Machine-learning estimates, not calculations

Compound, System, Functional, Result
monoclinic hafnium oxide, pair made of Ni at an interstitial site and Y at the Hf position, ML-hybrid DFT (HSE06), binding energy (positive if they attract) (Y_Hf(-1) + Ni_i(+2) → Y_Hf–Ni_i(+1)) 0.68 eV
4H-silicon carbide, pair made of Fe at an interstitial site and S at the C position, estimated hybrid DFT (HSE06), binding energy (positive if they attract) (between neutral defects) 0.57 eV